Surrogate-model predictions

We ran ML-r2SCAN+rVV10 on Cmcm CrB(021) on R-3m Bi(01-12) and found that its work of separation is 3.12 J/m^2.
We ran ML-r2SCAN+rVV10 on cubic Pt(111) deposited on orthorhombic Y4C5(110) and found that its work of separation is 3.57 J/m^2.
When cubic ThP(100) deposited on trigonal Ba3MgNb2O9(10-12) is calculated with ML-r2SCAN+rVV10 (remark: this method failed a lab check: work of separation), the work of separation is 1.27 J/m^2.
We ran ML-r2SCAN+rVV10 on cubic MgSe2(100) deposited on tetragonal SrHCl(001) and found that its work of separation is 0.22 J/m^2.
We ran ML-r2SCAN+rVV10 on hexagonal Pt2Si3(0001) deposited on tetragonal Dy2O2Te(101) (remark: this method failed a lab check: work of separation) and found that its work of separation is 1.72 J/m^2.
When cubic CdSe(100) deposited on tetragonal Sr2ZnN2(001) is calculated with ML-r2SCAN+rVV10, the work of separation is 0.84 J/m^2.
When cubic Ag(110) deposited on orthorhombic YGe3(001) is calculated with ML-r2SCAN+rVV10, the work of separation is 1.61 J/m^2.
We ran ML-r2SCAN+rVV10 on cubic Pd(100) deposited on cubic HoHg(100) and found that its work of separation is 4.49 J/m^2.
We ran ML-r2SCAN+rVV10 on hexagonal HfB2(0001) deposited on cubic LuRh2(100) and found that its work of separation is 4.96 J/m^2.
When orthorhombic Pd3S(001) deposited on hexagonal Ti5Si3(10-11) is calculated with ML-r2SCAN+rVV10, the work of separation is 4.28 J/m^2.
When trigonal Co2AlSi2(01-11) deposited on hexagonal PtSn(10-10) is calculated with ML-r2SCAN+rVV10, the work of separation is 1.78 J/m^2.
We ran ML-r2SCAN+rVV10 on Fd-3m TiW(110) [bcc (110)] on Fm-3m Ag(100) and found that its work of separation is 3.05 J/m^2.
We ran ML-r2SCAN+rVV10 on cubic YH2(111) deposited on hexagonal La(0001) and found that its work of separation is 1.75 J/m^2.
We ran ML-r2SCAN+rVV10 on cubic TmN(100) deposited on tetragonal SnO2(100) and found that its work of separation is 1.09 J/m^2.
When Im-3m Na(110) on P4/mbm V3B2(110) is calculated with ML-r2SCAN+rVV10, the work of separation is 1.68 J/m^2.
We ran ML-r2SCAN+rVV10 on Pm-3m MgAu(110) on Pm-3m YPd3(100) and found that its work of separation is 2.75 J/m^2.
We ran ML-r2SCAN+rVV10 on Pnnm CrB4(001) on Fd-3m YPt2(111) and found that its work of separation is 3.95 J/m^2.
When Im-3m W(100) on P63/mmc Er(0001) is calculated with ML-r2SCAN+rVV10, the work of separation is 4.05 J/m^2.
When orthorhombic RbO(011) deposited on hexagonal ZnO(11-20) is calculated with ML-r2SCAN+rVV10, the work of separation is 0.44 J/m^2.
We ran ML-r2SCAN+rVV10 on a film of CuPd(110) on α-MoB-type WB(112) (remark: this method has passed no lab check, and failed one on pairs that react) and found that its work of separation is 3.83 J/m^2.
We ran ML-r2SCAN+rVV10 on Cd(0001) on Ru-ended RuSi(111) (caesium chloride structure) (remark: this method has passed no lab check, and failed one on pairs that react) and found that its work of separation is 2.23 J/m^2.
When cubic YPtSb(110) deposited on rhombohedral SrNiF6(10-10) is calculated with ML-r2SCAN+rVV10, the work of separation is 3 J/m^2.
When hexagonal HfB2(0001) deposited on 4H SiC(0001)A is calculated with ML-r2SCAN+rVV10 (remark: this method failed a lab check: work of separation), the work of separation is 5.42 J/m^2.
We ran ML-r2SCAN+rVV10 on cubic ZrMo2(110) deposited on tetragonal ZnGa2Se4(100) (remark: this method failed a lab check: work of separation) and found that its work of separation is 2.29 J/m^2.
When hexagonal Zr5Al3C(10-10) deposited on hexagonal ScAl3C3(0001) is calculated with ML-r2SCAN+rVV10 (remark: this method failed a lab check: work of separation), the work of separation is 2.08 J/m^2.
When a film of Al(001) on TiSi-ended Mn5Si3-type Ti5Si3(10−11) is calculated with ML-r2SCAN+rVV10 (remark: this method has passed no lab check, and failed one on pairs that react), the work of separation is 2.77 J/m^2.
When cubic VN(100) deposited on cubic Fe3Al(111) is calculated with ML-r2SCAN+rVV10, the work of separation is 3.02 J/m^2.
When orthorhombic Cr3C2(101) deposited on SnSe(010) (Cmcm) is calculated with ML-r2SCAN+rVV10 (remark: this method failed a lab check: work of separation), the work of separation is 1.77 J/m^2.
When hexagonal TiSe(10-10) deposited on rhombohedral KErS2(0001) is calculated with ML-r2SCAN+rVV10 (remark: this method failed a lab check: work of separation), the work of separation is 0.19 J/m^2.
We ran ML-r2SCAN+rVV10 on P21/c MoO2(010) on R-3m LiCoO2(0001) (remark: this method failed a lab check: work of separation) and found that its work of separation is 1.14 J/m^2.
We ran ML-r2SCAN+rVV10 on hexagonal LiPd(10-10) deposited on cubic YPt3(110) and found that its work of separation is 3.69 J/m^2.
We ran ML-r2SCAN+rVV10 on tetragonal Ta3B2(110) deposited on cubic TiRe(100) and found that its work of separation is 5.88 J/m^2.